# Output of a DFT surrogate for real and hypothetical materials

[ML-r2SCAN] Lu(CN2)F(201) surface (space group Cmcm, no. 63), from the bulk band edges: ionisation energy = 6.0 eV
[ML-r2SCAN] Lu6MoSb2(21-31) surface (space group P-62m, no. 189): surface energy per unit area = 1.2 J/m2
[ML-r2SCAN+rVV10 with HSE06 band edges] Y3Al5O12 (110) [Ia-3d] with a PtIn2 (111) [Fm-3m] overlayer (remark: this method failed a lab check): n-SBH = 2.5 eV
[ML-HSE06] MnGeO4 (space group P4/m, no. 83), Mn monovacancy (remark: further charges may be stable): (0/1-) acceptor level above the valence band = 1.7 eV
[ML-r2SCAN] Sc6CuPd2Se4O8 (space group I4/mmm) (remark: without LO-TO splitting): highest-frequency Γ mode without LO–TO splitting = 642 cm⁻¹
[an ML model of a dielectric-dependent hybrid + spin-orbit coupling] β-In0.25Ga1.75O3/β-Al1.25In0.5Ga0.25O3 on β-Ga2O3(001) (remark: this method failed a lab check): ΔE_v (β-In0.25Ga1.75O3 relative to β-Al1.25In0.5Ga0.25O3) = 0.1 eV
[ML-r2SCAN] Cd2SeTe (110)/Ta2Co interface: interface energy E_int = 1.0 J/m2
[ML-r2SCAN+rVV10] dinitrogen pentoxide (N2O5) (space group Pmmn, no. 59): direction-averaged coefficient of linear thermal expansion (CLTE) at 300 K = 31 ×10⁻⁶ K⁻¹